Estimated by a model fitted to DFT

## zinc-blende InP (F-43m), Be on In's site next to W on In's site
estimated DFT-HSE06 results
binding energy of the complex for neutral pair from neutral constituents (isolated defects minus complex): 1.57 eV

## monoclinic O2Zr (#14), complex formed by an As-on-O substitution and a Na-on-Zr substitution (As_O–Na_Zr)
ML-DFT-HSE06 results
binding energy of the complex for (As_O-Na_Zr)[2+] from As_O[5+] + Na_Zr[3-] (isolated defects minus complex): 4.22 eV

## diamond-cubic Ge, complex formed by a substitutional N impurity and a substitutional Te impurity (N_Ge–Te_Ge)
ML-DFT-HSE06 results
binding energy of the complex for neutral pair from neutral constituents (isolated defects minus complex): 2.14 eV

## ferroelectric orthorhombic HfO2, complex formed by a Zr-on-Hf substitution and the vanadium interstitial
ML-predicted DFT-HSE06 results
binding energy of the complex for (Zr_Hf-vanadium_i)[+] from Zr_Hf[0] + vanadium_i[+] (isolated defects minus complex): 0.07 eV

## h-BN, complex formed by a Nb-on-B substitution and the Co interstitial (Nb_B–Co_i)
ML-predicted DFT-HSE06 results
binding energy of the complex for (Nb_B-Co_i)[-] from Nb_B[-] + Co_i[0] (isolated defects minus complex): 3.28 eV

## theta-Al2O3, complex formed by a Ca-on-Al substitution and a Ta-on-Al substitution (Ca_Al–Ta_Al)
ML-predicted DFT-HSE06 results
binding energy of the complex for (Ca_Al-Ta_Al)[-] from Ca_Al[-] + Ta_Al[0] (isolated defects minus complex): 0.24 eV

## ceria (CeO2), complex formed by the Be interstitial and the H interstitial (Be_i–H_i)
ML-predicted DFT-HSE06 results
binding energy of the complex for neutral pair from neutral constituents (isolated defects minus complex): 0.44 eV

## tetragonal OSn, complex formed by a C-on-O substitution and a vacant Sn site (C_O–Va_Sn)
ML-estimated DFT-HSE06 results
binding energy of the complex for (C_O-Va_Sn)[4+] from C_O[4+] + Va_Sn[2-] + 2 h⁺ (isolated defects minus complex): 4.25 eV